Estimates from a network trained on simulations for materials that may not exist (not calculations).

ML-HSE06 hybrid DFT predicts that cubic GeSe8V4 [F-43m] has a predicted band gap of 0.30 eV.
ML-r2SCAN+rVV10 predicts that melt-quenched amorphous 58Y2O3-42La2O3 (mol%) (remark: a learned potential made the glass) has a Young's modulus of 92 GPa.